Machine-learning estimates, not calculations

When a sodium–sulfur defect pair (Naᵢ–S_O) in tetragonal SnO is calculated with ML-predicted HSE, the E_bind for (S_O–Naᵢ)⁺ formed from S_O⁰ + Naᵢ⁺ (positive = bound) is 0.1 eV.
We ran ML-HSE on an yttrium–tungsten defect pair (Y_Hf–W_Hf) in hafnon (HfSiO₄) and found that its E_bind for (W_Hf–Y_Hf)²⁻ formed from W_Hf⁻ + Y_Hf⁻ (positive = bound) is -0.26 eV.
We ran ML-estimated HSE on As on S's site next to Ga on Zn's site in zinc-blende ZnS (F-43m) and found that its E_bind for n-type limit, EF = Ec (positive = bound) is 0.38 eV.
We ran ML-predicted HSE on Ga on Zn's site next to interstitial Na in InGaZnO4 (P2/m) (an ordered alloy) and found that its E_bind for neutral defects (positive = bound) is -0.49 eV.
We ran surrogate HSE on a zinc–nitrogen defect pair (Zn_Al–N_O) in theta-Al₂O₃ and found that its E_bind for neutral defects (positive = bound) is 1.3 eV.
We ran ML-HSE on an antimony–gallium defect pair (Sb_In–Ga_P) in zinc-blende InP and found that its E_bind for (Ga_P–Sb_In)²⁺ formed from Ga_P⁰ + Sb_In²⁺ (positive = bound) is 0.74 eV.
When a sodium–chlorine defect pair (Naᵢ–Cl_F) in CaF₂ (Fm3̄m, no. 225) is calculated with ML-predicted HSE, the E_bind for neutral defects (positive = bound) is 0.33 eV.
When a hydrogen–sodium defect pair (Hᵢ–Na_Si) in β-Si₃N₄ (P6₃/m, no. 176) is calculated with estimated HSE, the E_bind for neutral defects (positive = bound) is 4.92 eV.
When Pd on Si's site next to Sn on Si's site in diamond cubic Si (Fd-3m) is calculated with estimated HSE, the E_bind for neutral defects (positive = bound) is 0.24 eV.
We ran ML-HSE on a chromium–carbon defect pair (Crᵢ–C_O) in monoclinic ZrO₂ (P2₁/c, no. 14) and found that its E_bind for (C_O–Crᵢ)⁴⁺ formed from C_O³⁺ + Crᵢ⁺ (positive = bound) is 0.44 eV.
We ran ML-HSE on a manganese–gallium defect pair (Mnᵢ–Ga_Mg) in periclase (MgO) and found that its E_bind for (Ga_Mg–Mnᵢ)⁻ formed from Ga_Mg⁻ + Mnᵢ⁰ (positive = bound) is 0.93 eV.
When Li on W's site next to a vacancy of Se in 2H-WSe2 (P63/mmc) is calculated with ML-estimated HSE, the E_bind for (Li_W–V_Se)³⁻ formed from Li_W³⁻ + V_Se⁰ (positive = bound) is 0.76 eV.
When an yttrium–magnesium defect pair (Yᵢ–Mg_Y) in cubic Y₂O₃ (Ia3̄, no. 206) is calculated with estimated HSE, the E_bind for EF = Ev + Eg/2 (positive = bound) is 1.82 eV.
We ran estimated HSE on C on O's site next to Y on Ge's site in α-quartz GeO2 (P3121) and found that its E_bind for (C_O–Y_Ge)⁰ formed from C_O⁺ + Y_Ge⁻ (positive = bound) is 1.88 eV.
We ran estimated HSE on a hydrogen–indium defect pair (Hᵢ–In_Si) in 4H-SiC and found that its E_bind for p-type limit, EF = Ev (positive = bound) is 0.83 eV.
When a vacancy–sulfur defect pair (V_N–S_N) in sinoite (Si₂N₂O) is calculated with ML-estimated HSE, the E_bind for (S_N–V_N)²⁻ formed from S_N⁻ + V_N⁻ (positive = bound) is 0.52 eV.
We ran surrogate HSE on a chromium–sodium defect pair (Crᵢ–Na_W) in 2H-WS₂ and found that its E_bind for p-type limit, EF = Ev (positive = bound) is 1.88 eV.
When a nitrogen–niobium defect pair (Nᵢ–Nb_Ga) in beta-Ga₂O₃ (C2/m, no. 12) is calculated with ML-estimated HSE, the E_bind for (Nb_Ga–Nᵢ)²⁺ formed from Nb_Ga²⁺ + Nᵢ⁰ (positive = bound) is 0.27 eV.
We ran ML-estimated HSE on a germanium–beryllium defect pair (Ge_La–Be_La) in hexagonal La₂O₃ (P3̄m1, no. 164) and found that its E_bind for (Be_La–Ge_La)²⁺ formed from Be_La⁺ + Ge_La⁺ (positive = bound) is 0.7 eV.
We ran ML-predicted HSE on a niobium–beryllium defect pair (Nb_Ga–Be_Ga) in ZB GaAs and found that its E_bind for (Be_Ga–Nb_Ga)⁻ formed from Be_Ga⁻ + Nb_Ga⁰ (positive = bound) is 0.05 eV.
We ran surrogate HSE on a potassium–carbon defect pair (Kᵢ–C_Ge) in diamond-cubic Ge and found that its E_bind for (C_Ge–Kᵢ)⁺ formed from C_Ge⁰ + Kᵢ⁺ (positive = bound) is -0.05 eV.
We ran ML-predicted HSE on a nickel–magnesium defect pair (Niᵢ–Mg_Zn) in zincite (ZnO) and found that its E_bind for (Mg_Zn–Niᵢ)⁰ formed from Mg_Zn⁰ + Niᵢ⁰ (positive = bound) is 0.03 eV.
When a zirconium–sulfur defect pair (Zr_In–S_O) in bixbyite In₂O₃ (Ia3̄, no. 206) is calculated with ML-estimated HSE, the E_bind for (S_O–Zr_In)⁷⁺ formed from S_O⁶⁺ + Zr_In⁺ (positive = bound) is -1.63 eV.
We ran surrogate HSE on a tungsten–hafnium defect pair (W_Sc–Hf_Sc) in cubic Sc₂O₃ (Ia3̄, no. 206) and found that its E_bind for (Hf_Sc–W_Sc)²⁻ formed from Hf_Sc⁻ + W_Sc⁻ (positive = bound) is 0.75 eV.
When a tantalum–sulfur defect pair (Ta_Ti–S_O) in rutile (TiO₂) is calculated with ML-predicted HSE, the E_bind for neutral defects (positive = bound) is -0.01 eV.
When a nitrogen–tantalum defect pair (Nᵢ–Ta_Hf) in HfO₂ (Pca2₁, no. 29) is calculated with ML-predicted HSE, the E_bind for (Ta_Hf–Nᵢ)⁴⁺ formed from Ta_Hf⁺ + Nᵢ³⁺ (positive = bound) is 0.03 eV.
When an oxygen–phosphorus defect pair (Oᵢ–P_Cd) in zinc-blende CdTe (F4̄3m, no. 216) is calculated with ML-estimated HSE, the E_bind for (P_Cd–Oᵢ)⁻ formed from P_Cd⁻ + Oᵢ⁰ (positive = bound) is 0.43 eV.
We ran estimated HSE on a vacancy–sodium defect pair (V_Zr–Na_Si) in ZrSiO₄ (I4₁/amd, no. 141) and found that its E_bind for (Na_Si–V_Zr)⁻ formed from Na_Si⁻ + V_Zr⁰ (positive = bound) is 3.14 eV.
We ran ML-HSE on a chromium–tungsten defect pair (Crᵢ–W_Hf) in ZrHfO₄ (Pc, no. 7) (long-range-ordered alloy) and found that its E_bind for (W_Hf–Crᵢ)⁺ formed from W_Hf⁰ + Crᵢ⁺ (positive = bound) is 0.76 eV.
When a hydrogen–beryllium defect pair (Hᵢ–Be_Cu) in cuprite Cu₂O is calculated with ML-estimated HSE, the E_bind for (Be_Cu–Hᵢ)⁰ formed from Be_Cu⁰ + Hᵢ⁰ (positive = bound) is 1.14 eV.
We ran ML-estimated HSE on Lu on Ga's site next to interstitial N in wurtzite GaN (P63mc) and found that its E_bind for (Lu_Ga–Nᵢ)⁰ formed from Lu_Ga⁰ + Nᵢ⁰ (positive = bound) is 0.4 eV.
When a tantalum–phosphorus defect pair (Ta_Ga–P_As) in CuAu-I ordered GaInAs₂ (long-range-ordered alloy) is calculated with surrogate HSE, the E_bind for neutral defects (positive = bound) is 0.15 eV.